Compound; Theory; Remark; Work of separation [J/m²]
SrO(100) (Fm-3m)/Ba3V2O8(0001) (R-3m) interface; ML-r2SCAN+rVV10; this method failed a lab check; 0.57
Ag(110) (Fm-3m)/Pd3B(010) (Pnma) interface; ML-r2SCAN+rVV10; this method failed a lab check; 2.71
Ca4Bi2O(001) (I4/mmm)/InNbO4(010) (P2/c) interface; ML-r2SCAN+rVV10; this method failed a lab check; 1.15
Cu2CdGeSe4(001) (I-42m)/NbIr3(100) (Pm-3m) interface, lattice match 2; ML-r2SCAN+rVV10; this method failed a lab check; 2.78
Mg2Si(110) (Fm-3m)/Cu2O(110) (Pn-3m) interface; ML-r2SCAN+rVV10; this method failed a lab check; 2.28
F-43m AlSb(110) on Imma Zn2SnO4(100) [spinel (110)], fit 2; ML-r2SCAN+rVV10; this method failed a lab check; 1.69
P63/mmc SrIn2P2(0001) on P63mc ZnS(0001)A [4H polytype]; ML-r2SCAN+rVV10; this method failed a lab check; 1.43
Pmc21 AlGaN2(100) [wurtzite (11-20)] on Imm2 Cu2SnTe3(010); ML-r2SCAN+rVV10; this method failed a lab check; 0.70